## Zr$_8$Fe$_4$O(112) surface (P$\bar{4}$m2, #115)
ML-RPBE results
DFT-RPBE adsorption energy E$_{ads}$ of O: -2.97 eV

## RbCdInBr6 (P3m1)
ML-r2SCAN+rVV10 results
estimated band-gap energy: 2.98 eV

## Ra$_4$OF$_6$ (P4$_2$/nmc, #137)
ML-r2SCAN results
m$_e$*: 0.48 mₑ

## non-crystalline SiO$_2$-La$_2$O$_3$-Sc$_2$O$_3$ (molar ratio 72.6:19.7:7.6)
an ML model of a learned potential results
volumetric mass density: 3.85 g/cm³

## Cr$_5$GeB$_2$(100) surface (I4/mcm, #140)
ML-r2SCAN results
surface energy σ: 2.39 J m⁻²

## monolayer SnS2 on Ga(010)
ML-r2SCAN+rVV10 with HSE06 band edges results
remark: this method failed a lab check
electron barrier height: 0.77 eV

## Y$_5$Si$_3$/c-BN(001) metal-semiconductor junction
ML-r2SCAN results
interface energy per unit area: 2.82 J m⁻²

## junction between In$_x$Ga$_{1-x}$As (x = 0.4375) and In$_{0.4375}$Al$_{0.375}$Ga$_{0.1875}$As$_{0.75}$Sb$_{0.25}$, pseudomorphic on GaAs$_{0.375}$Sb$_{0.625}$(001)
ML-HSE06 + SOC results
remark: this method failed a lab check
band offset CBM(In$_{0.4375}$Al$_{0.375}$Ga$_{0.1875}$As$_{0.75}$Sb$_{0.25}$) − CBM(In$_{0.4375}$Ga$_{0.5625}$As): 0.46 eV

## non-crystalline Ge$_{0.61}$Al$_{0.39}$O$_{0.92}$N$_{0.59}$
an ML model of a learned potential results
volumetric mass density: 3.67 g/cm³

## SnV4O8 (F-43m)
ML-r2SCAN results
remark: without LO-TO splitting
highest optical phonon frequency at Γ: 699 cm^-1

## ScZnTe$_2$ (P$\bar{3}$, #147)
ML-HSE06 results
estimated band-gap energy: 0.07 eV

## Ti3Pd5 on BeTe(001)
ML-r2SCAN results
interface energy per unit area: 0.61 J m⁻²

## Ti$_2$Ni$_2$O$_7$(110) surface (C2/m, #12)
an ML model of the study of adsorption in HSE06+D4 (starting from r2SCAN's structures) results
E$_{ads}$(H) from HSE06+D4: -1.81 eV

## molybdenum in hexagonal close-packed cobalt at 900 K
ML-r2SCAN results
segregation free energy at grain boundaries (ΔF$_{seg}$): -0.25 eV

## ZnSb$_2$O$_6$(101) on a trigonal La$_2$O$_3$(0001) substrate
ML-r2SCAN+rVV10 with HSE06 band edges results
band offset VBM(ZnSb$_2$O$_6$) − VBM(La$_2$O$_3$): -1.05 eV

## amorphous Bi50Al50 oxide
ML-r2SCAN+rVV10 results
remark: a learned potential made the glass
modulus of elasticity: 74 GPa

## Hg$_3$In$_2$Se$_6$ (R3, #146)
ML-r2SCAN and r2SCAN+rVV10 results
static k value: 16.2

## SrCu$_6$O$_4$(122) surface (Pban, #50), from the bulk band edges
ML-r2SCAN results
ionization potential (IP): 4.55 eV

## TiNi/InGaP$_2$(001) metal-semiconductor junction
ML-r2SCAN with HSE06 band edges results
remark: this method failed a lab check
electron barrier height: 0.69 eV

## Na$_3$La$_2$YSe$_6$(001) surface (C2/m, #12), from the bulk band edges
ML-HSE06 results
ionization potential (IP): 4.31 eV

## Hf16Nb3N19 (R-3), neutral N vacancy, N-rich
ML-r2SCAN results
formation energy: 1.50 eV

## non-crystalline SiO$_2$-Al$_2$O$_3$-Y$_2$O$_3$-SrO (molar ratio 69.6:22.8:3.8:3.8)
ML-HSE06 results
remark: a learned potential made the glass
estimated band gap E$_g$ including band-tail states: 5.73 eV

## AlGa2 (Fm-3m)
an ML model of the bands' velocities (r2SCAN, with PBEsol's spin-orbit correction) results
unscreened plasma frequency ω$_p$ from the r²SCAN functional: 9.51 eV

## Ba$_2$MnSn$_2$O$_7$ (P$\bar{4}$2$_1$m, #113), at 300 kelvin
ML-r2SCAN+U results
isotope-pure lattice thermal conductivity (LTC): 1.50 W/(m K)

## Ga3W on amorphous ZrO2
ML-r2SCAN results
remark: a learned potential made the glass
unrelaxed work of separation: 0.81 J m⁻²

## Fe6GaSi (R-3m)
ML-r2SCAN results
plasma frequency ω$_p$: 5.43 eV

## Pr$_2$Ga(11$\bar{2}$1) surface (P$\bar{6}$2m, #189)
ML-r2SCAN results
surface energy σ: 0.89 J m⁻²

## crystalline TiN gate electrode on a-HfO$_2$
ML-r2SCAN results
remark: a learned potential made the glass; this method failed a lab check
gate electrode EWF: 3.67 eV

## Co (I4$_1$/amd, #141), dilute limit of Ca doping
ML-r2SCAN results
E$_{sol}$ relative to the pure solute element: 2.67 eV

## Ca16CeGe7O32 (Pm)
ML-PBE0 results
estimated band-gap energy: 5.15 eV

## KAuSn$_2$Br$_6$ (R3, #146)
ML-HSE06 results
estimated band-gap energy: 3.16 eV

## P21/c Ca3WO6(001) on P42/mnm CoF2(100)
ML-r2SCAN+rVV10 with HSE06 band edges results
band offset VBM(Ca$_3$WO$_6$) − VBM(CoF$_2$): -0.74 eV